| compound | symmetry | system | theory | thermal diffusivity of the lattice [mm²/s] |
|---|---|---|---|---|
| GeGd2ZnO5 | Pnma | absolute temperature 300 K | ML-r²SCAN | 1.27 |